Task: estimate the ML model of the study of adsorption in HSE06 (starting from r²SCAN+rVV10's structures) result for the (10-1) surface of La6IrPt3 (space group P21/c).
Answer: E_ads of CO (HSE06) -1.91 eV